ML estimates for known or invented materials

[ML-r2SCAN+rVV10 with HSE06 band edges] cubic GaN(110)/hexagonal MoSe2(0001) stack: valence band offset E_v(film) − E_v(substrate) = -1.0 eV
[ML-r2SCAN+rVV10 with HSE06 band edges] rhombohedral LaAlO3(11-20)/cubic SnTe(111) stack: valence band offset E_v(film) − E_v(substrate) = -3.8 eV
[ML-r2SCAN+rVV10 with HSE06 band edges] tetragonal LaCuOS(001)/wurtz-stannite Cu2ZnSiS4(110) stack: valence band offset E_v(film) − E_v(substrate) = 0.6 eV
[ML-r2SCAN+rVV10 with HSE06 band edges] tetragonal CaHCl(001)/hexagonal WSe2(0001) stack, fit 2: valence band offset E_v(film) − E_v(substrate) = -2.3 eV
[ML-r2SCAN+rVV10 with HSE06 band edges] tetragonal SnO2(100)/rhombohedral BiFeO3(11-20) stack, fit 2: valence band offset E_v(film) − E_v(substrate) = -1.0 eV
[ML-r2SCAN+rVV10 with HSE06 band edges] orthorhombic Sr2In2O5(100)/tetragonal InGaAs2(100) [zincblende (110)] stack: valence band offset E_v(film) − E_v(substrate) = -0.9 eV
[ML-r2SCAN+rVV10 with HSE06 band edges] chalcopyrite CuBS2(103)/monoclinic TaON(11-1) stack: valence band offset E_v(film) − E_v(substrate) = 1.5 eV
[ML-r2SCAN+rVV10 with HSE06 band edges] tetragonal TlInSe2(100)/hexagonal GaS(0001) stack: valence band offset E_v(film) − E_v(substrate) = 0.4 eV